Properties predicted by machine learning for known or invented materials (not first-principles results).

Task: estimate the ML-r2SCAN+U+rVV10 result for monoclinic FeSeF7 [Pc].
Answer: hole mass 7.6 m_e

Task: estimate the ML-r2SCAN result for triclinic Ca4NiHf3O12 [P-1].
Answer: hole mass 3.5 m_e

Q: What does ML-r2SCAN+rVV10 give for monoclinic KLiInI3 [Cc]?
A: The hole mass is 2.01 m_e.

Q: What does ML-r2SCAN+U give for orthorhombic Ra4Sr2Ti3Sn3O18 [Pbcn]?
A: The hole mass is 3.09 m_e.

Task: estimate the ML-r2SCAN+rVV10 result for Na2TeCl6 [P4/mnc].
Answer: hole mass 2.96 m_e

Q: What does ML-r2SCAN+rVV10 give for orthorhombic Na2PdSSe [Pca21]?
A: The hole mass is 1.65 m_e.

Q: What does ML-r2SCAN+rVV10 give for triclinic C20H10CoO12 [P-1]?
A: The hole mass is 14.8 m_e.

Task: estimate the ML-r2SCAN+rVV10 result for triclinic Ru4O3F9 [P1].
Answer: hole mass 7.5 m_e

Q: What does ML-r2SCAN give for monoclinic LaAg5S4 [C2/m]?
A: The hole mass is 0.70 m_e.

Task: estimate the ML-r2SCAN+rVV10 result for monoclinic Cs4Sb2S5 [Cm].
Answer: hole mass 5.0 m_e

Q: What does ML-r2SCAN+U give for monoclinic CaCrF4 [C2/c]?
A: The hole mass is 20.1 m_e.

Task: estimate the ML-r2SCAN result for orthorhombic Rb2TiC4N10O6 [Pmmn].
Answer: hole mass 8.2 m_e

Q: What does ML-r2SCAN give for tetragonal LiAlO2 (lithium aluminum oxide) [I-42d]?
A: The hole mass is 3.4 m_e.

Q: What does ML-HSE06 with spin-orbit coupling where it matters, averaged at 300 K, over all directions give for AgMgCoAlSe4 [I-4]?
A: The mean hole mass in HSE06 is 1.93 mₑ.

Q: What does ML-r2SCAN+U give for tetragonal CaMnF4 [P4/nbm]?
A: The hole mass is 12.7 m_e.

Task: estimate the ML-r2SCAN result for K5U5Ta2Nb3O30 [P-1].
Answer: hole mass 6.2 m_e

Task: estimate the ML-r2SCAN result for monoclinic NiTlF5 [C2/c].
Answer: hole mass 6.2 m_e

Q: What does ML-r2SCAN+rVV10 give for monoclinic Na2LiPuSiPS6 [P21/c]?
A: The hole mass is 10.5 m_e.

Q: What does ML-r2SCAN give for AgZn2InSe4 [I-42m]?
A: The hole mass is 0.69 m_e.

Q: What does ML-r2SCAN+U give for triclinic BaMn2(SeO3)4 [P1]?
A: The hole mass is 7.0 m_e.

Q: What does ML-r2SCAN give for orthorhombic CsCr2OsO6 [Cmcm]?
A: The hole mass is 5.3 m_e.

Task: estimate the ML-r2SCAN+rVV10 result for orthorhombic ordered Mg0.5Cd0.5P2 [F222].
Answer: hole mass 0.78 m_e

Task: estimate the ML-r2SCAN result for K6Po2O7 [P-421m].
Answer: hole mass 13.6 m_e

Q: What does ML-r2SCAN give for cubic LiPF6 (lithium hexafluorophosphate) [Fm-3m]?
A: The hole mass is 6.4 m_e.

Q: What does ML-HSE06 with spin-orbit coupling where it matters, averaged at 300 K, over all directions give for CaMgS2 [P3m1]?
A: The mean hole mass in HSE06 is 1.30 mₑ.

Task: estimate the ML-r2SCAN+rVV10 result for monoclinic C10H16O2Si2 [P21/c].
Answer: hole mass 6.4 m_e

Q: What does ML-r2SCAN give for Ba2WO4(O2) [P21/c]?
A: The hole mass is 9.8 m_e.

Q: What does ML-r2SCAN+rVV10 give for cubic K2O (dipotassium oxide) [Fm-3m]?
A: The hole mass is 7.4 m_e.

Task: estimate the ML-r2SCAN+rVV10 result for Rb3Nd2BiSe6 [C2/m].
Answer: hole mass 1.72 m_e

Q: What does ML-r2SCAN+rVV10 give for tetragonal K2Er2CdS2O4 [I-4]?
A: The hole mass is 1.85 m_e.

Task: estimate the ML-r2SCAN+rVV10 result for orthorhombic TlAlHf2O7 [Cmcm].
Answer: hole mass 1.95 m_e

Task: estimate the ML-r2SCAN result for NdGaH6 [R-3m].
Answer: hole mass 0.58 m_e